Predictions of a model fitted to DFT for materials that may not exist (not calculations)

ML-r²SCAN run on La2Pd3CuAl4 in P-4m2 finished: ε2^inter(1.5 eV) = 17.5
ML-r²SCAN run on TaRu2Ga in P-3m1 finished: ε2^inter(1.5 eV) = 20.5